{"formula": "ZnMo2O7", "sg": "P21/c", "case": "interstitial Li", "xc": "an ML model of the study of a defect (r2SCAN, against HSE06's band edges, with one trapped carrier's self-interaction removed)", "remark": "further charges may be stable", "ΔHf of the defect at EF = E_VBM + Eg/2 in its most favorable growth limit [eV]": 0.00}
{"formula": "B26P3", "sg": "I4/m", "xc": "ML-DFT-HSE06", "high-frequency relative permittivity": 7.34}
{"formula": "C18H19N", "sg": "C2, monoclinic", "case": "hydrogen on the carbon site", "xc": "ML-DFT-HSE06", "remark": "further charges may be stable", "(0/+) defect level above the top of the valence band [eV]": 0.74}
{"formula": "Rb3CuZn2Mo4O16", "sg": "I-4m2", "xc": "ML-DFT-r2SCAN", "electron band mass [m_e]": 4.5}
{"formula": "TiSi/N-terminated diamond(110) Schottky junction", "xc": "ML-DFT-r2SCAN", "areal energy density of the interface [J/m^2]": 4.46}
{"formula": "Sr4PbO5", "sg": "I4, tetragonal", "case": "lead self-interstitial", "xc": "ML-r2SCAN with HSE06 band edges", "remark": "further charges may be stable", "(0/+) defect level above the top of the valence band [eV]": 2.61}
{"formula": "FeO(OH)", "sg": "Cm, monoclinic", "case": "(111)-oriented surface, from the bulk band edges", "xc": "ML-DFT-HSE06", "valence band maximum below the vacuum level [eV]": 7.10}
{"formula": "NaErSe2", "sg": "R-3m, rhombohedral", "case": "sodium monovacancy", "xc": "ML-r2SCAN with HSE06 band edges", "remark": "further charges may be stable; 4f levels left out", "(−/0) defect level above the top of the valence band [eV]": 0.13}
{"formula": "InxAl1−xAs (x = 0.75)/In0.1875Al0.6875Ga0.125As on GaSb(110)", "xc": "ML-HSE06 + spin-orbit coupling", "remark": "this method failed a lab check", "valence-band offset (In0.75Al0.25As minus In0.1875Al0.6875Ga0.125As) [eV]": 0.03}
{"formula": "P63/mmc Mg(0001) on Pmn21 Cu2MgSiSe4(010)", "xc": "ML-r2SCAN+rVV10", "remark": "this method failed a lab check", "work of separation W_sep [J/m^2]": 0.62}
{"formula": "Ti2RhCo2Sn2", "sg": "I-42d", "case": "(110) surface", "xc": "ML-DFT-r2SCAN", "γ_surf [J/m^2]": 1.81}
{"formula": "Nb2AuN(314)", "sg": "Cmcm, orthorhombic", "xc": "ML-DFT-r2SCAN", "r²SCAN adsorption energy of O [eV]": -2.04}
{"formula": "ScAuSn", "sg": "I4/mmm, tetragonal", "xc": "ML-r2SCAN, from the Fermi surface", "mean plasma energy ħω_p [eV]": 3.61}
{"formula": "HgxCd1−xS (x = 0.3125)/CdxMg1−xSe (x = 0.375) on InP(001)", "xc": "ML-HSE06 + spin-orbit coupling", "remark": "this method failed a lab check", "valence-band offset (Hg0.3125Cd0.6875S minus Cd0.375Mg0.625Se) [eV]": 0.07}
{"formula": "Al3Hf/a-HfO2, with 2 interfacial O atoms per nm²", "xc": "ML-DFT-r2SCAN", "remark": "a learned potential made the glass", "unrelaxed work of adhesion [J/m^2]": 2.70}
{"formula": "InxGa1−xP (x = 0.5)/AlxGa1−xAs (x = 0.5) on InAs(001)", "xc": "ML-HSE06 + spin-orbit coupling", "remark": "this method failed a lab check", "valence-band offset (In0.5Ga0.5P minus Al0.5Ga0.5As) [eV]": -0.12}
{"formula": "AgO2AlSe4", "sg": "I-42m, tetragonal", "xc": "ML-DFT-r2SCAN", "static k value": 10.2}
{"formula": "C11H17NO9Zn", "sg": "P1", "xc": "ML-r2SCAN+rVV10", "electron band mass [m_e]": 7.4}
{"formula": "Ag3PO4", "sg": "Pmn21", "case": "P and O on each other's sites, charge: 0", "xc": "ML-DFT-r2SCAN", "formation energy of a close antisite pair [eV]": 9.65}
{"formula": "C2/m SrBi2O4(100) on I-4 Cu2ZnSnS4(100)", "xc": "ML-r2SCAN+rVV10 with HSE06 band edges", "valence-band offset (SrBi2O4 minus Cu2ZnSnS4) [eV]": 0.20}
{"formula": "AgSc2AcO6", "sg": "R3, rhombohedral", "xc": "ML-DFT-r2SCAN", "electron band mass [m_e]": 6.0}
{"formula": "CaAu8Co2", "sg": "C2/m, monoclinic", "xc": "ML-DFT-r2SCAN", "estimated bandgap energy [eV]": 0.00}
{"formula": "amorphous Ti75In18Zr7 oxide", "xc": "ML-r2SCAN+rVV10", "remark": "a learned potential made the glass", "formation energy per atom [eV/atom]": -3.13}
{"formula": "1L Sb2Te3/PdBi2 interface", "xc": "ML-r2SCAN+rVV10", "rigid work of separation [J/m^2]": 0.37}
{"formula": "CaSnTeO6(2-1-14)", "sg": "P312, trigonal", "case": "from the bulk band edges", "xc": "ML-DFT-r2SCAN", "valence band maximum below the vacuum level [eV]": 7.89}
{"formula": "LaScNiP2(10-12)", "sg": "P-3m1, trigonal", "xc": "ML-DFT-r2SCAN", "workfunction [eV]": 3.36}
{"formula": "ThNi2(0001) on top of orthorhombic Ag3PO4(110)", "xc": "ML-r2SCAN+rVV10 with HSE06 band edges", "remark": "this method failed a lab check", "n-type SBH [eV]": 0.29}
{"formula": "Ba4Fe5Co5Si4Ni4", "sg": "Fmmm, orthorhombic", "xc": "ML-DFT-r2SCAN", "E_f [eV/atom]": -0.12}
{"formula": "ThPt2Si(11-20)", "sg": "P63/mmc, hexagonal", "xc": "ML-DFT-r2SCAN", "workfunction [eV]": 3.92}
{"formula": "amorphous (Al2O3)0.613(MgO)0.274(SiO2)0.113", "xc": "ML-r2SCAN with HSE06's shift", "remark": "a learned potential made the glass; this method failed a lab check", "estimated Tauc gap energy ET [eV]": 5.40}
{"formula": "YGe2Si6O", "sg": "R-3m, rhombohedral", "xc": "ML-DFT-HSE06", "high-frequency relative permittivity": 10.4}
{"formula": "Au", "sg": "Fm-3m, cubic", "case": "isolated Sn impurity", "xc": "ML-DFT-r2SCAN", "dissolution energy from the elemental solute [eV]": 0.10}